Surrogate-model predictions

Calculations on substitutional Cd on the Ga site paired with an extra N atom between lattice sites at nearest-neighbour distance in wurtzite GaN (P63mc) with surrogate HSE06 yield a binding energy (positive if they attract) (Cd_Ga(0) + N_i(+1) → Cd_Ga–N_i(+1)) of 1.33 eV.
Calculations on the nearest-neighbour pair of the N_O substitutional defect and substitutional Lu on the Hf site in monoclinic HfO2 with estimated HSE06 yield a defect-pair binding energy for Lu_Hf(-1) + N_O(-1) → Lu_Hf–N_O(-2) of -0.42 eV.
Calculations on the F_i defect next to interstitial Cl in monoclinic ZrO2 with ML-estimated HSE06 yield an energy lowering upon pairing, Cl_i(+1) + F_i(0) → Cl_i–F_i(+1) of 1.02 eV.
With ML-predicted HSE06, we obtain for the B_Al-N_O pair in alpha-Al2O3 (R-3c) a E_B (neutral) of 0.65 eV.
With ML-HSE06, we obtain for B at a site normally held by Ga next to the Na-on-Ga substitution in β-Ga2O3 (C2/m) a binding energy (attraction positive) for B_Ga(+1) + Na_Ga(+1) → B_Ga–Na_Ga(+2) of 0.87 eV.